Crystal; Theory; Remark; W_sep [J/m²]
bilayer of Bi2TeSe2; ML-r²SCAN+rVV10; this method failed a lab check; 0.29
bilayer of CoPSe3; ML-r²SCAN+rVV10; this method failed a lab check; 0.30
bilayer NbMnTe3; ML-r²SCAN+rVV10; this method failed a lab check; 0.34
bilayer of Cd3Te4; ML-r²SCAN+rVV10; this method failed a lab check; 0.31
bilayer Nb2CGe2; ML-r²SCAN+rVV10; this method failed a lab check; 0.42
bilayer of SnCPH3O3; ML-r²SCAN+rVV10; this method failed a lab check; 0.21
bilayer of SP; ML-r²SCAN+rVV10; this method failed a lab check; 0.25
bilayer of CaPS3; ML-r²SCAN+rVV10; this method failed a lab check; 0.20
bilayer InSBr; ML-r²SCAN+rVV10; this method failed a lab check; 0.20
bilayer Nb3SBr7; ML-r²SCAN+rVV10; this method failed a lab check; 0.25
bilayer of TiVTe4; ML-r²SCAN+rVV10; this method failed a lab check; 0.36
bilayer of Ge3AsSe4I; ML-r²SCAN+rVV10; this method failed a lab check; 0.27